Rough figures, taken from calculations and perturbed at random

We ran approximate hybrid DFT (HSE06) on Ta on Sn's site next to a vacancy of Sn in rutile SnO2 [P42/mnm] (remark: Ta_Sn–v_Sn can rearrange into a lower defect; v_Sn(-4) may not be converged; v_Sn can rearrange into a lower defect) and found that its Eb (Ta(Sn)¹⁺ + V(Sn)⁴⁻ ⇌ (Ta(Sn)–V(Sn))³⁻, isolated defects minus complex) is 3.63 eV.
When the complex formed by a Cd-on-In substitution and a Si-on-In substitution (CdIn–SiIn) in zinc-blende InP is calculated with approximate hybrid DFT (HSE06), the Eb (Fermi level at the valence band maximum, isolated defects minus complex) is 0.44 eV.
When Mg on Al's site next to N on O's site in θ-Al2O3 [C2/m] is calculated with approximate hybrid DFT (HSE06), the Eb (Mg(Al)¹⁻ + N(O)¹⁻ ⇌ (Mg(Al)–N(O))²⁻, isolated defects minus complex) is -0.46 eV.
When the complex formed by a Zn-on-Al substitution and a missing Al atom (ZnAl–VAl) in wurtzite AlN [P6_3mc] is calculated with approximate hybrid DFT (HSE06) (remark: Zn_Al–v_Al(+1) can rearrange into a lower defect; Zn_Al–v_Al can rearrange into a lower defect; v_Al can rearrange into a lower defect), the Eb (Zn(Al)⁰ + V(Al)¹⁺ ⇌ (Zn(Al)–V(Al))¹⁺, isolated defects minus complex) is 0.2 eV.
We ran approximate hybrid DFT (HSE06) on the complex formed by a Ti-on-Hf substitution and a native O interstitial (Ti(Hf)–O(i)) in monoclinic HfO2 and found that its Eb (Ti(Hf)⁰ + O(i)²⁻ ⇌ (Ti(Hf)–O(i))²⁻, isolated defects minus complex) is 0.14 eV.
We ran approximate hybrid DFT (HSE06) on the complex formed by a Mo-on-W substitution and an O-on-Se substitution (MoW–OSe) in 2H-Se2W and found that its Eb (Mo(W)⁰ + O(Se)⁰ ⇌ (Mo(W)–O(Se))⁰, isolated defects minus complex) is -0.06 eV.
We ran approximate hybrid DFT (HSE06) on the complex formed by a C-on-As substitution and a C-on-As substitution (CAs–CAs) in CuAu-type As2GaIn (chemically ordered alloy) and found that its Eb (C(As)¹⁻ + C(As)¹⁻ ⇌ (C(As)–C(As))²⁻, isolated defects minus complex) is 0 eV.
When the complex formed by an As-on-Ga antisite defect and an In-on-Ga substitution (AsGa–InGa) in ZB AsGa is calculated with approximate hybrid DFT (HSE06), the Eb (As(Ga)²⁺ + In(Ga)⁰ ⇌ (As(Ga)–In(Ga))²⁺, isolated defects minus complex) is -0.09 eV.
We ran approximate hybrid DFT (HSE06) on F on O's site next to Y on Zr's site in HfZrO4 [Pc] (an ordered alloy) and found that its Eb (F(O)¹⁻ + Y(Zr)¹⁻ ⇌ (F(O)–Y(Zr))²⁻, isolated defects minus complex) is 0.11 eV.
We ran approximate hybrid DFT (HSE06) on C on O's site next to Fe on Ga's site in beta-Ga2O3 [C2/m] and found that its Eb (C(O)¹⁺ + Fe(Ga)⁰ ⇌ (C(O)–Fe(Ga))¹⁺, isolated defects minus complex) is 0.56 eV.
When the complex formed by the Li interstitial and the O interstitial (Li(i)–O(i)) in c-Si is calculated with approximate hybrid DFT (HSE06), the Eb (Fermi level in the middle of the gap, isolated defects minus complex) is 0.73 eV.
We ran approximate hybrid DFT (HSE06) on the complex formed by substitutional N and substitutional Sn (NGe–SnGe) in diamond-cubic Ge [Fd-3m] and found that its Eb (N(Ge)¹⁻ + Sn(Ge)⁰ ⇌ (N(Ge)–Sn(Ge))¹⁻, isolated defects minus complex) is 0.55 eV.
We ran approximate hybrid DFT (HSE06) on the complex formed by an Al-on-Si substitution and a Hf-on-Si substitution (AlSi–HfSi) in beta-N4Si3 and found that its Eb (Al(Si)¹⁻ + Hf(Si)⁰ ⇌ (Al(Si)–Hf(Si))¹⁻, isolated defects minus complex) is 0.3 eV.
We ran approximate hybrid DFT (HSE06) on the complex formed by a Li-on-Ga substitution and a Mg-on-Ga substitution (LiGa–MgGa) in wurtzite GaN [P6_3mc] and found that its Eb (Fermi level at the conduction band minimum, isolated defects minus complex) is -1.15 eV.
We ran approximate hybrid DFT (HSE06) on the complex formed by a F-on-O substitution and a Ga-on-Zr substitution (FO–GaZr) in monoclinic O2Zr and found that its Eb (neutral defects, isolated defects minus complex) is 4.76 eV.
We ran approximate hybrid DFT (HSE06) on N on O's site next to interstitial Li in wurtzite ZnO [P63mc] and found that its Eb (Fermi level in the middle of the gap, isolated defects minus complex) is 0.61 eV.